Estimates from a network trained on simulations for possibly hypothetical materials:

When amorphous La₀.₄₈Al₀.₃₄Si₀.₁₈O₀.₉₁₄N₀.₄₅ is calculated with ML-DFT (r2SCAN) (remark: a learned potential made the glass), the zero-frequency dielectric constant is 18.2.

When a Te₂O₅(001)/NaCl(100) stack is calculated with ML-r²SCAN+rVV10 with HSE06 band edges, the valence band offset (film relative to the substrate) is -0.64 eV.

We ran ML-r²SCAN+rVV10 on amorphous 41.1ZrO₂·32HfO₂·14.3Ta₂O₅·12.6TiO₂ (remark: a learned potential made the glass) and found that its elastic modulus (E) is 126 GPa.

We ran an ML model of a learned potential on amorphous Mo72Al28 oxynitride with 40% N and found that its density is 4.78 g/cm3.

We ran ML-DFT (r2SCAN) on a dilute Rh solute in W (Im-3m) and found that its solution energy relative to the elemental solute is 0.97 eV.

When paired Se-on-Zr and Zr-on-Se antisites in O₈Se₂Zr (C2/m) (charge: 0) is calculated with ML-r²SCAN+rVV10, the antisite pair formation energy (nearby sites) is 1.92 eV.

When La₃Sc₅ (021) (Cmmm) is calculated with ML-DFT (r2SCAN), the specific surface energy is 0.94 J/m^2.

We ran ML-hybrid DFT (HSE06) on the (010) surface of V2Ni3S8 (Pbam) (from the bulk band edges) and found that its ionization energy is 6.36 eV.

When LaTe₃Y (111) (Cmcm) (from the bulk band edges) is calculated with ML-DFT (r2SCAN), the ionization energy is 4.98 eV.

We ran ML-r²SCAN+rVV10 on AgAsSr₂ (Fm3̄m) and found that its effective mass of electrons is 0.155 m_0.

When NiO₄PbZn (Imma) is calculated with ML-hybrid DFT (HSE06), the predicted energy band gap is 1.45 eV.

When a Na/AlGaN₂(101̄0) stack is calculated with ML-r²SCAN with HSE06 band edges (remark: this method failed a lab check), the n-type barrier height is 1.78 eV.